# Properties predicted by machine learning for known or invented materials

Gd₂Nb₄O₁₃ (space group Cmc2₁, No. 36)
functional: ML-r2SCAN+rVV10
enthalpy of formation: -3.22 eV atom⁻¹

HgCd3Te4 (space group P-43m), La on Hg's site
functional: ML-r2SCAN+rVV10 with HSE06 band edges
remark: further charges may be stable
donor level (0/+1) above Ev: 1.10 eV